* orthorhombic Na$_{2}$PbTeO$_{6}$ (Pnn2): ML-HSE06 estimated band gap 2.56 eV
* trigonal Rb$_{2}$SiF$_{6}$ (rubidium hexafluorosilicate) (P$\bar{3}$m1): ML-evGW0 estimated band gap 11.26 eV